Values estimated by a neural network for real and hypothetical materials (not simulated directly).

ML-DFT-r2SCAN gives Al₃Pb(BO₃)₄ (R32, no. 155) a stiffness matrix element C11 of 388 GPa.
ML-DFT-r2SCAN gives LuScB15 (Fm-3m) a Pugh's ductility index (B/G) of 1.45.